# Learned estimates of DFT results for real and hypothetical materials

ML-r2SCAN run on CoNb4S8 (P63/mmc) finished: Debye temperature θD from the average phonon frequency = 490 K
ML-r2SCAN run on Ba5In4Sb8As4 (Fdd2) finished: Debye temperature θD from the average phonon frequency = 198 K
ML-r2SCAN run on BaMn3S4 (I-42d) finished: Debye temperature θD from the average phonon frequency = 351 K
ML-r2SCAN run on GdBi2O4Br (P4/mmm) finished: Debye temperature θD from the average phonon frequency = 472 K
ML-r²SCAN+rVV10 run on Sr2AuO2Cl (P63) finished: Debye temperature θD from the average phonon frequency = 407 K
ML-r2SCAN run on LiBa3TaO6 (R-3c) finished: Debye temperature θD from the average phonon frequency = 492 K
ML-r2SCAN run on ScAu4Al8 (Cmcm) finished: Debye temperature θD from the average phonon frequency = 376 K
ML-r2SCAN run on Ti2MoSO10 (R32) finished: Debye temperature θD from the average phonon frequency = 852 K
ML-r2SCAN run on ordered ZnCdSi0.5Ge0.5S4 (P21/c) finished: Debye temperature θD from the average phonon frequency = 428 K
ML-r2SCAN run on RuCr2O7F (Cmmm) finished: Debye temperature θD from the average phonon frequency = 789 K
ML-r2SCAN run on Sc2MnAgP2O2 (P-4m2) finished: Debye temperature θD from the average phonon frequency = 493 K
ML-r2SCAN run on Ca3V3GaO12 (Ccce) finished: Debye temperature θD from the average phonon frequency = 738 K